HgO7S2 in P21/c, #14, at 300 K; ML-r2SCAN meta-GGA; median phonon MFP for thermal transport 5.0 nm
CdCl2O2Pb2 in R3m, #160; ML-r2SCAN + spin-orbit coupling; linear spin-splitting coefficient of the conduction band 0.3484 eV Å
AgAlCs2F6 in Fm-3m, #225; ML-r2SCAN shifted to the HSE06 gap; real refractive index (589 nm) 1.54
α-Hg2O7Te2; ML-HSE06 hybrid DFT; predicted minimum direct energy gap 3.16 eV